Estimates for ideal, clean interfaces

At the ML-estimated r²SCAN+rVV10 level, FeNi3(110) on a Ti(0001) substrate shows a work of separation of 5.38 J/m².
According to ML-estimated r²SCAN+rVV10, Y2C(0001) on a PtSb(10-11) substrate has a work of separation of 3.03 J/m².
At the ML-estimated r²SCAN+rVV10 level, I41md NbAs(101) on Cmcm CaTi2O4(001) shows a work of separation of 1.87 J/m².
According to ML-estimated r²SCAN+rVV10, Im-3m Fe(100) on Pnma BaCl2(100) (remark: this method failed a lab check: work of separation) has a work of separation of 0.53 J/m².
At the ML-estimated r²SCAN+rVV10 level, MgSiAs2(101) on a Ba3MgNb2O9(01-11) substrate shows a work of separation of 1 J/m².
At the ML-estimated r²SCAN+rVV10 level, Rh2O3(001) on a MgTe2(110) substrate shows a work of separation of 2.13 J/m².
According to ML-estimated r²SCAN+rVV10, AgIn5Se8(001) on a monoclinic Al2O3(100) substrate has a work of separation of 0.32 J/m².
According to ML-estimated r²SCAN+rVV10, Cd(0001) on a TiW(100) [bcc (100)] substrate has a work of separation of 2.28 J/m².
At the ML-estimated r²SCAN+rVV10 level, Pd(001)/Sc-ended ScB2(0001) (aluminium diboride structure) (remark: this method has passed no lab check, and failed one on pairs that react) shows a work of separation of 5.24 J/m².
According to ML-estimated r²SCAN+rVV10, Mn5Ge3(10-10) on a Cu(100) substrate has a work of separation of 2.43 J/m².
At the ML-estimated r²SCAN+rVV10 level, Ta2Se3(10-1) on an AlB2-type YSi2(11-20) substrate shows a work of separation of 0.54 J/m².
At the ML-estimated r²SCAN+rVV10 level, I4/mmm NbGa3(112) on I4/mmm Pt2Si(112) shows a work of separation of 3.04 J/m².
According to ML-estimated r²SCAN+rVV10, Fm-3m Co(100) on Pnma PtGe(001) has a work of separation of 2.97 J/m².
At the ML-estimated r²SCAN+rVV10 level, TaSb2(20-1) on a hexagonal CdSe(11-20) substrate (remark: this method failed a lab check: work of separation) shows a work of separation of 0.45 J/m².
At the ML-estimated r²SCAN+rVV10 level, SrMg(100) on a CuAl(11-2) substrate shows a work of separation of 2.09 J/m².
According to ML-estimated r²SCAN+rVV10, NbTe4(110) on a Zr2InN(0001) substrate has a work of separation of 2.6 J/m².